{"formula": "LiBeAl5Te9(010) slab", "sg": "Pnn2", "xc": "ML-r2SCAN+rVV10", "ionization potential (IP) [eV]": 5.37}
{"formula": "C12H10Br2", "sg": "P21", "xc": "ML-r2SCAN+rVV10", "hole effective mass [m_e]": 4.9}
{"formula": "LaHfTaO6", "sg": "P312", "xc": "ML-r2SCAN meta-GGA", "me* [m_e]": 3.0}
{"formula": "Na2Er2Sc2TeO10", "sg": "P21/c", "case": "at 300 K", "xc": "ML-r2SCAN meta-GGA", "isotopically pure lattice thermal conductivity [W/mK]": 3.13}
{"formula": "AgC6F5", "sg": "Cmcm", "case": "hydrogen interstitial (H_{i})", "xc": "ML-HSE06 hybrid DFT", "remark": "further charges may be stable", "acceptor ionization energy (0/-1) [eV]": 2.53}
{"formula": "Ti3AlN(110) deposited on BaO2H2(001)", "xc": "ML-r2SCAN+rVV10 with HSE06 band edges", "remark": "this method failed a lab check", "n-type Schottky barrier [eV]": 1.23}
{"formula": "C10H8MnN6O4S2", "sg": "P-1", "xc": "ML-r2SCAN+rVV10", "me* [m_e]": 4.7}
{"formula": "Sr15Zr5Si6Ge15P3", "sg": "I4/mcm", "xc": "ML-r2SCAN meta-GGA", "orientation-averaged linear expansion coefficient α(300 K) [ppm/K]": 12.3}
{"formula": "amorphous antimony-sulfur (42 at.% Sb and 58 at.% S)", "xc": "ML-r2SCAN+rVV10", "remark": "a learned potential made the glass", "E_form [eV/atom]": -0.19}
{"formula": "P63/mmc PtSb(10-10) on R-3m TlBiS2(10-14)", "xc": "ML-r2SCAN+rVV10 with HSE06 band edges", "remark": "this method failed a lab check", "n-type Schottky barrier [eV]": -0.10}
{"formula": "Ca3B2O6", "sg": "Pc", "xc": "ML-HSE06 hybrid DFT", "predicted Eg [eV]": 6.30}
{"formula": "BaCe2O4", "sg": "Pnma", "xc": "ML-r2SCAN+U", "hole effective mass [m_e]": 31.5}
{"formula": "Na2Mo3S4", "sg": "P-1", "case": "vacancy on the sulfur sublattice (V_{S}), defect formation energy minimized over growth conditions", "xc": "ML-r2SCAN+rVV10 with HSE06 band edges", "remark": "further charges may be stable", "formation energy with the Fermi level at midgap [eV]": 1.69}
{"formula": "amorphous germanium-selenium-sulfur (63 at.% Ge, 13 at.% Se and 24 at.% S)", "xc": "ML-r2SCAN+rVV10", "remark": "a learned potential made the glass", "density ρ [g cm⁻³]": 4.39}
{"formula": "amorphous InTaO4 on InP", "xc": "ML-r2SCAN with hybrid band edges", "remark": "a learned potential made the glass; this method failed a lab check", "electron injection barrier [eV]": 1.17}
{"formula": "Pd3Ni8Ir", "sg": "R3m", "case": "vacancy-mediated nickel self-diffusion, path: the easiest", "xc": "ML-r2SCAN on a learned potential's paths", "migration barrier [eV]": 1.00}
{"formula": "RaZnTe2O7", "sg": "Ama2", "case": "chlorine incorporated on the oxygen sublattice (Cl_{O})", "xc": "ML-r2SCAN with HSE06 band edges", "remark": "further charges may be stable", "transition level ε(+1/0) measured from the VBM [eV]": 2.56}
{"formula": "YAlP4Au8F2", "sg": "C2", "xc": "ML-HSE06 hybrid DFT", "predicted Eg [eV]": 0.34}
{"formula": "Cs2Ba2SrO4", "sg": "C2/m", "xc": "ML-r2SCAN+rVV10", "K0 [GPa]": 30.8}
{"formula": "MgCdTe2", "sg": "I-42d", "xc": "ML-HSE06 hybrid DFT", "ΔHf [eV/atom]": -0.81}
{"formula": "Ba2PCl", "sg": "R-3m", "xc": "ML-r2SCAN+rVV10", "remark": "without LO-TO splitting", "top zone-centre optical mode [cm-1]": 215}
{"formula": "interface of Al0.0625Ga0.9375As0.5625Sb0.4375 with In0.3125Al0.6875As0.875Sb0.125, pseudomorphic on AlSb(001)", "xc": "ML-HSE06 + spin-orbit coupling", "remark": "this method failed a lab check", "conduction band discontinuity ΔEc (positive if higher in In0.3125Al0.6875As0.875Sb0.125) [eV]": 0.39}
{"formula": "Al4GeP3", "sg": "P-4m2", "xc": "ML-DFT (PBEsol)", "ΔHf [eV/atom]": -0.37}
{"formula": "NbC(100) contact to ML MoSi2N4", "xc": "ML-r2SCAN+rVV10 with HSE06 band edges", "remark": "this method failed a lab check", "n-type Schottky barrier [eV]": 0.05}